# Machine-learning estimates for known or invented materials (not calculations)

| Formula | Functional | Remark | Static dielectric constant |
|---|---|---|---|
| amorphous Si58Li23Ca19 oxide | ML-r²SCAN | a learned potential made the glass | 6.69 |
| amorphous Si–Ge–O–N (18.5 at.% Si, 17.7 at.% Ge, 46.6 at.% O and 17.2 at.% N) | ML-r²SCAN | a learned potential made the glass | 6.28 |
| amorphous In–P–Hf–O (11.7 at.% In, 11.7 at.% P, 10 at.% Hf and 66.7 at.% O) | ML-r²SCAN | a learned potential made the glass | 11.2 |
| amorphous Si67Hf24Ni9 oxide | ML-r²SCAN | a learned potential made the glass | 6.32 |
| amorphous GeTeS (atomic ratio Ge:Te:S = 60:5:35) | ML-r²SCAN | a learned potential made the glass | 21.5 |
| amorphous Zr59La41 oxide | ML-r²SCAN | a learned potential made the glass | 24.6 |
| amorphous Zr–Lu–Si–O–N (19.3 at.% Zr, 18.5 at.% Lu, 3.3 at.% Si, 31.3 at.% O and 27.7 at.% N) | ML-r²SCAN | a learned potential made the glass | 22.3 |
| amorphous Si–Zr–O (19.7 at.% Si, 13.7 at.% Zr and 66.7 at.% O) | ML-r²SCAN | a learned potential made the glass | 8.7 |
| amorphous Sc56Ge44 oxide | ML-r²SCAN | a learned potential made the glass | 13.7 |
| amorphous Zn–In–B–O (24.2 at.% Zn, 17 at.% In, 3.6 at.% B and 55.2 at.% O) | ML-r²SCAN | a learned potential made the glass | 13.8 |
| amorphous Al–Ta–Nb–O (15.5 at.% Al, 14.5 at.% Ta, 3 at.% Nb and 67 at.% O) | ML-r²SCAN | a learned potential made the glass | 13.1 |
| amorphous Al–B–O–N (40.3 at.% Al, 7.1 at.% B, 15.2 at.% O and 37.3 at.% N) | ML-r²SCAN | a learned potential made the glass | 9.4 |